Formula; Space group; System; Functional; Close anti-site pair energy [eV]
cubic CaLaCo; #216; Ca–La antisite pair, charge: 0; ML-r2SCAN; -0.1
NiSi2; Cmce; Ni and Si on each other's sites, charge: 0; ML-r2SCAN; 1.8
orthorhombic Pd₅Ti₃; #55; Ti–Pd antisite pair, charge: 0; ML-r2SCAN; 0.7
tetragonal Ge₂Hf; #136; Hf–Ge antisite pair, charge: 0; ML-r2SCAN; 3.1